Rough figures, taken from calculations and perturbed at random

At the approximate HSE level, C on Si's site next to interstitial H in diamond cubic Si in Fd-3m shows a binding energy (positive if they attract) (C_Si(0) + H_i(-1) → C_Si–H_i(-1)) of 0.48 eV.

At the approximate HSE level, $\mathrm{Cu_{i}}$ diffusion in corundum aluminium oxide in No. 167 (singly positive) shows a migration barrier (within the (0 0 1) plane) of 1.81 eV.

According to approximate HSE, the $\mathrm{F_{i}}$–$\mathrm{S_{O}}$ center in monoclinic hafnium dioxide (remark: S_O–F_i can rearrange into a lower defect; the host may rearrange around F_i(0); F_i can rearrange into a lower defect) has a binding energy (positive if they attract) (S_O(+2) + F_i(0) → S_O–F_i(+2)) of 1.91 eV.

At the approximate HSE level, the $\mathrm{v_{O}}$–$\mathrm{Zr_{Ga}}$ center in monoclinic gallia shows a transition level above valence band (+1/0) of 4.31 eV.

At the approximate HSE level, $\mathrm{Co_{i}}$ diffusion in anatase titania in No. 141 (triply positive, unpaired electrons: 2) shows a migration barrier (in all three dimensions) of 0.72 eV.

At the approximate HSE level, the $\mathrm{Si_{In}}$–$\mathrm{Mo_{In}}$ center in bixbyite indium sesquioxide in No. 206 shows a transition level above valence band (+4/+3) of 0.98 eV.

According to approximate HSE, the $\mathrm{Sc_{Ga}}$–$\mathrm{S_{N}}$ center in α-gallium(III) nitride has a binding energy (positive if they attract) (Fermi level at the conduction band's bottom) of 0.13 eV.

At the approximate r²SCAN level, Cd-vacancy-assisted migration of Cd-site Cu in zinc-blende cadmium(II) telluride in No. 216 (triply negative) (remark: The guest and the vacancy have formal charges of one sign, so they may repel, and be kept together only by the definition) shows a migration barrier (in all three dimensions) of 0.91 eV.

According to approximate HSE, the $\mathrm{N_{O}}$–$\mathrm{C_{O}}$ center in baddeleyite (zirconium oxide) (remark: a level of C_O–N_O may be missing) has a binding energy (positive if they attract) (C_O(+2) + N_O(-1) → C_O–N_O(+1)) of 2.19 eV.

At the approximate HSE level, Sb vacancy in zinc-blende GaSb in F-43m (remark: v_Sb(-1) can rearrange into a lower defect; v_Sb can rearrange into a lower defect) shows a transition level above valence band (+1/-1) of 0.21 eV.

According to approximate HSE, the $\mathrm{Al_{Zn}}$–$\mathrm{Ag_{Zn}}$ center in wurtzite zinc(II) oxide in No. 186 has a binding energy (positive if they attract) (between neutral defects) of 1.7 eV.

According to approximate r²SCAN, $\mathrm{Ag_{i}}$ diffusion in β-trisilicon tetranitride in No. 176 (net charge 0, unpaired electrons: 1) has a migration barrier (along [0 0 1]) of 0.16 eV.